According to ML-r2SCAN+rVV10, a-Al₀.₇₄Ti₀.₂₆O₁.₆₃ (remark: a learned potential made the glass) has a Young's modulus of 153 GPa. At the ML-DFT-r2SCAN level, KTlS2 (I4/mcm) shows a mean electron effective mass of 0.37 electron masses. At the ML-r2SCAN with HSE06's shift level, a-Ge₀.₄₄Te₀.₃₆Se₀.₂ (remark: a learned potential made the glass; this method failed a lab check) shows an estimated Tauc gap of 0.53 eV. At the ML-DFT-r2SCAN level, the (11-20) surface of SGeN2 (P3m1) shows an adsorption energy of H by r2SCAN of -0.15 eV. At the ML-r2SCAN+rVV10 level, a neutral Bi vacancy in La3HfBi5 (P63/mcm) (Bi-rich) shows a formation energy of 1.56 eV. At the ML-RPBE level, the (100) surface of LiZn4RhF12 (I41md) shows an adsorption energy of OH by RPBE of 0.60 eV. According to ML-DFT-r2SCAN, a neutral nitrogen vacancy in Sn₃AsN (Pm-3m, #221) (N-rich) has a formation energy of 0.10 eV. According to ML-r2SCAN+rVV10, a-Zr₀.₄₄Al₀.₂₇Ti₀.₁₈Hf₀.₁₁O₁.₈₆ (remark: a learned potential made the glass) has a formation energy of -3.50 eV/atom. At the ML-DFT-HSE06 level, Ca2GePt4F16 (P1) shows an electronic permittivity of 2.65. At the ML-DFT-r2SCAN level, KLaSn₃Se₅ (R3m, #160) (remark: without LO-TO splitting) shows a highest zone-center phonon frequency of 175 cm⁻¹. At the ML-r2SCAN with HSE06's shift level, a-La₀.₄₉Ti₀.₃₃P₀.₁₈O₁.₈₅ (remark: a learned potential made the glass; this method failed a lab check) shows an estimated Tauc gap of 4.61 eV. At the ML-DFT-r2SCAN level, Li₂HfTe₃ (C2/m, #12) shows a static dielectric constant of 32.3. At the ML-r2SCAN+rVV10 with HSE06 band edges level, a film of Pd (001) on β-silicon nitride-structured Si₃N₄ (10−10) shows an electron barrier of 4.00 eV. At the ML-r2SCAN+rVV10 level, a neutral cadmium vacancy in ordered Mg₀.₅Cd₀.₅GeAs₂ (I-4, #82) (Cd-rich) shows a formation energy of 2.45 eV. At the ML-DFT-r2SCAN level, amorphous silicon aluminum oxynitride (Si₀.₉₆Al₀.₀₄O₀.₂₈₃N₁.₁₃₁) (remark: a learned potential made the glass) shows a static dielectric constant of 7.8. At the ML-r2SCAN+rVV10 with HSE06 band edges level, terbium replacing germanium in ordered GeSe₀.₂₅S₀.₇₅ (P-1, #2) (remark: further charges may be stable; 4f levels left out) shows a transition level above valence band (0/-1) of 1.48 eV. At the ML-r2SCAN+rVV10 level, Sb2Te2Se (R3m) (at 300 K) shows an isotopically pure lattice thermal conductivity of 1.31 W/(m K). According to ML-DFT-r2SCAN, a neutral oxygen vacancy in Sr₃ScSb₃TaO₁₂ (Amm2, #38) (O-rich) has a formation energy of 3.17 eV. According to ML-DFT-HSE06, AsY₂(PO₄)₃ (P-43m, #215) has an estimated band gap of 5.18 eV. According to ML-DFT-r2SCAN, Pt3W on amorphous HfO2 (remark: a learned potential made the glass; this method failed a lab check) has an effective work function of 4.69 eV. According to ML-DFT-HSE06, a-S₀.₆₈Ge₀.₂₅As₀.₀₇ (remark: a learned potential made the glass) has an estimated gap without tail states of 3.10 eV. At the ML-r2SCAN+rVV10 with HSE06 band edges level, fluorine replacing selenium in indium monoselenide (InSe) (P6₃/mmc, #194) (remark: further charges may be stable) shows a transition level above valence band (+1/0) of 0.89 eV. According to ML-DFT-HSE06, Cl on S's site in WS2 (R3m) (remark: further charges may be stable) has a transition level above valence band (0/-1) of 1.51 eV. According to ML-DFT-HSE06, the (001) face of Rb₇Cd₈Br₂₃ (P2₁2₁2₁, #19) (from the bulk band edges) has an ionization potential of 7.06 eV. According to ML-DFT-r2SCAN, Ce₂Ge₃Ga (R-3m, #166) has a shear modulus of 39.9 GPa. At the ML-r2SCAN+rVV10 with HSE06 band edges level, sulfur on the arsenic site in Sc₃AsS₃ (I4₁32, #214) (in the growth that favours it most) (remark: further charges may be stable) shows a formation energy with Fermi level in mid gap of -0.48 eV. According to ML-DFT-r2SCAN, the (10-1) face of Si₇O₄Sc₂ (P2₁, #4) has an ionization potential of 4.56 eV. At the ML-DFT-r2SCAN level, the Ti(Au) alloy at 550 K shows a free energy of segregation to grain boundaries of -0.34 eV. At the ML-DFT-HSE06 level, Sr3Al2InN5 (P-1) shows an estimated band gap of 2.71 eV. According to ML-DFT-r2SCAN, amorphous Fe64B23Ga8P5 (remark: a learned potential made the glass) has a formation energy of -0.03 eV/atom. At the ML model of the study of adsorption in HSE06+D4 (starting from r2SCAN's structures) level, the (111) face of Ta₂PbSe (P4/nmm, #129) shows an adsorption energy of OH by HSE06+D4 of -1.37 eV. According to ML-DFT-HSE06, Bi₉H₁₁N₃O₃Tl₂ (P-1, #2) has an estimated band gap of 0.00 eV.